Estimates, from a fitted model

Each compound, then its ML-estimated band gap [eV]
Na2Cu4B4O11: 2.48
K6HgO4: 2.49
GaN0.98S0.02: 3.27
EuLiWSe4: 1.38
Ge0.9Sn0.1S: 1.51
Sm2ZnO4: 4.31
Si1.9Ge0.1H2O3: 7.11
OsBr4: 1.22
Ba2AlSe4: 2.55
Na3S0.04Se0.96H: 3.41
Cs3Eu2CdAs3: 0.74
Ba2P0.97Sb1.03S5 (P21, no. 4): 2.49
Sr8.007Sc0.15Se24Ge2.043Bi7.799: 0.72
Al0.37In0.63As: 1.25
ZnCdSi2Sb4: 1.07
MgN: 2.04
K0.12Rb2.88NaMo2O8: 4.70
CaZr0.99Fe0.01O3: 5.10
In4GeSe7: 1.70
BiAs2F18C6Cl3: 4.24
NaGaS0.04Te1.96: 1.42
CrCu(PO3)2: 2.30
Cd3N2: 0.41
NbTe0.58O1.42: 0.69